A fitted model's guesses for materials that may not exist (not first-principles results):

We ran ML-r2SCAN on monoclinic K2WO3S (C2/m, monoclinic) and found that its upper limit of the phonon spectrum is 959 cm⁻¹.
We ran ML-r²SCAN and r²SCAN+rVV10 on tetragonal Cu2CaBr4 (I-42m, tetragonal) and found that its reflectance in the transparent region below the gap is 0.103.
We ran ML-r2SCAN on cubic Tl2Pd2O7 (Fd-3m, cubic) and found that its me* (DOS) is 0.52 m_e.
When Sr4P2Te (I4/mmm) is calculated with ML-r²SCAN+rVV10 and r²SCAN, the binding energy of the electron polaron is 36 meV.
We ran ML-r2SCAN on tetragonal Sr2VPt3Ge4 (P-4m2, tetragonal) and found that its modulus of hydrostatic compression is 103 GPa.
We ran ML-r²SCAN+U shifted to the HSE06 gap on orthorhombic Al2MoO6 (Pnnm, orthorhombic) and found that its theoretical maximum power conversion efficiency of a 0.5 μm thick solar cell from direct absorption is 1.7 %.
We ran ML-r2SCAN on tetragonal Mg3Cu3Ni2O8 (I-42m, tetragonal) and found that its density ρ is 5.49 g/cm³.
When rhombohedral Y5C3N2 (R-3m, rhombohedral) is calculated with ML-r2SCAN, the bulk resistivity × electron mean free path is 24.0 ×10⁻¹⁶ Ω m².